# Approximate values from a learned model for materials that may not exist (not calculations)

InxGa1−xAs (x = 0.125)/Si1−xGex (x = 0.875), (001) orientation, at the in-plane lattice constant of GaAs
functional: ML-HSE06 + SOC
remark: this method failed a lab check
conduction band offset (Si0.125Ge0.875 relative to In0.125Ga0.875As): 0.16 eV